Approximate values from a learned model for possibly hypothetical materials.

cubic AsAuF<sub>6</sub> in F-43m was studied in ML-r2SCAN meta-GGA, where its hole mass equals 8.1 m_e.